BeY2Si2 (Pc, no. 7) | ML-r2SCAN meta-GGA | bulk modulus: 92 GPa
ScAgTe2 (Fd-3m, no. 227) | ML-r2SCAN meta-GGA | bulk modulus: 55 GPa
Zn30Pb23 (R-3, no. 148) | ML-r2SCAN meta-GGA | bulk modulus: 50.9 GPa
Sc5Y5K2Se16 (R3m, no. 160) | ML-r2SCAN+rVV10 | bulk modulus: 34.4 GPa
CuInHfSeS2 (Cmcm) | ML-DFT (PBEsol) | bulk modulus: 43.7 GPa
Fe3Sc5N8 (C2/m) | ML-r2SCAN meta-GGA | bulk modulus: 203 GPa
InAlSc2Zr2 (P63/mmc, no. 194) | ML-r2SCAN meta-GGA | bulk modulus: 84 GPa
AlCuPt2 (Immm, no. 71) | ML-r2SCAN meta-GGA | bulk modulus: 209 GPa